Surrogate-model predictions

Q: What does ML-predicted HSE06 give for C at an interstitial site as a nearest neighbour of the Hf_Al substitutional defect in rhombohedral perovskite LaAlO3?
A: The binding energy of the pair in charge state +5 is -0.58 eV.

Q: What does ML-estimated r2SCAN give for substitutional I on the Ta sublattice diffusing with a Ta vacancy in rock-salt TaC?
A: The migration barrier is 4.72 eV.